Crystal & Symmetry & Functional & Direct absorption edge (α = 10 μm⁻¹) [eV] \\
\hline
Rb4USe4 & I-42m & ML-r2SCAN+rVV10 shifted to the HSE06 gap & 3.94 \\
trigonal Tb$_{2}$SeSF$_{2}$ & P$\bar{3}$m1, #164 & ML-r2SCAN shifted to the HSE06 gap & 3.89 \\
tetragonal neptunium plutonium sulfide (Np$_{4}$PuS$_{10}$) & I4/m, #87 & ML-r2SCAN shifted to the HSE06 gap & 1.83 \\
rhombohedral radium strontium zinc fluoride (Ra$_{2}$SrZn$_{3}$F$_{12}$) & R$\bar{3}$m, #166 & ML-r2SCAN shifted to the HSE06 gap & 8.70 \\
rhombohedral copper gold oxide (Cu$_{3}$AuO$_{2}$) & R$\bar{3}$m, #166 & ML-r2SCAN+U shifted to the HSE06 gap & 2.58 \\
tetragonal potassium rubidium lead fluoride (K$_{3}$RbPb$_{4}$F$_{20}$) & I4/mmm, #139 & ML-r2SCAN shifted to the HSE06 gap & 5.63 \\
monoclinic sodium aluminum osmium oxide (Na$_{2}$Al$_{2}$OsO$_{6}$) & C2/m, #12 & ML-r2SCAN shifted to the HSE06 gap & 2.44 \\
rhombohedral potassium copper phosphide (K$_{3}$Cu$_{3}$P$_{2}$) & R$\bar{3}$m, #166 & ML-r2SCAN+rVV10 shifted to the HSE06 gap & 2.51 \\
orthorhombic Sn$_{2}$B$_{5}$O$_{9}$F & Pnn2, #34 & ML-r2SCAN shifted to the HSE06 gap & 5.25 \\
TlMgInBr6 & P312 & ML-r2SCAN+rVV10 shifted to the HSE06 gap & 3.93 \\
tetragonal Cd$_{3}$Cu$_{3}$IBr$_{8}$ & I$\bar{4}$m2, #119 & ML-r2SCAN+rVV10 shifted to the HSE06 gap & 3.88 \\
monoclinic Ca$_{3}$GeO$_{5}$ & P2$_{1}$, #4 & ML-r2SCAN shifted to the HSE06 gap & 6.04 \\
rhombohedral CaMgNI & R$\bar{3}$m, #166 & ML-r2SCAN+rVV10 shifted to the HSE06 gap & 4.31 \\
monoclinic Rb$_{3}$La$_{3}$HfIn$_{2}$S$_{11}$ & C2, #5 & ML-r2SCAN shifted to the HSE06 gap & 3.74 \\
triclinic SrCaCeV$_{4}$IrO$_{16}$ & P$\bar{1}$, #2 & ML-r2SCAN shifted to the HSE06 gap & 2.05 \\
C33H24N4 & P1 & ML-r2SCAN shifted to the HSE06 gap & 3.17 \\
monoclinic lithium bismuth chloride (LiBiCl$_{4}$) & C2/c, #15 & ML-r2SCAN+rVV10 shifted to the HSE06 gap & 4.73 \\
Fe3B7O13Br & F-43c & ML-r2SCAN+U shifted to the HSE06 gap & 5.84 \\
PbAlSbO6 & P-31c & ML-r2SCAN shifted to the HSE06 gap & 3.06 \\
monoclinic CaSnSiO$_{5}$ & C2/c, #15 & ML-r2SCAN shifted to the HSE06 gap & 6.59 \\
rhombohedral nickel indium iodide (NiIn$_{7}$I$_{12}$) & R$\bar{3}$, #148 & ML-r2SCAN+rVV10 shifted to the HSE06 gap & 1.65 \\
KRuS2 & C2/m & ML-r2SCAN+rVV10 shifted to the HSE06 gap & 1.24 \\
triclinic C$_{11}$H$_{10}$F$_{2}$O$_{2}$ & P$\bar{1}$, #2 & ML-r2SCAN+rVV10 shifted to the HSE06 gap & 4.35 \\
triclinic Li$_{5}$Y$_{3}$V$_{2}$Ag$_{4}$W$_{6}$O$_{32}$ & P$\bar{1}$, #2 & ML-r2SCAN shifted to the HSE06 gap & 4.05 \\
monoclinic C$_{2}$H$_{7}$MnNO$_{6}$P$_{2}$ & P2$_{1}$/c, #14 & ML-r2SCAN+rVV10 shifted to the HSE06 gap & 7.88 \\
Rb2FeP2O7 & P-421m & ML-r2SCAN+U shifted to the HSE06 gap & 6.78 \\
NiAl2O4 & Pnma & ML-r2SCAN+U shifted to the HSE06 gap & 5.70 \\
tetragonal potassium tungsten uranium oxide (K$_{4}$WUO$_{8}$) & P4$_{1}$, #76 & ML-r2SCAN shifted to the HSE06 gap & 4.87 \\
rhombohedral potassium lanthanum selenide (KLaSe$_{2}$) & R$\bar{3}$m, #166 & ML-r2SCAN shifted to the HSE06 gap & 3.49 \\
triclinic Li$_{4}$Cr$_{3}$NiSe$_{6}$O$_{6}$ & P$\bar{1}$, #2 & ML-r2SCAN+U shifted to the HSE06 gap & 1.42 \\
monoclinic strontium nitride (SrN$_{5}$) & P2$_{1}$, #4 & ML-r2SCAN shifted to the HSE06 gap & 3.25 \\
GaGeSi2N5 & P21/m & ML-r2SCAN shifted to the HSE06 gap & 5.70 \\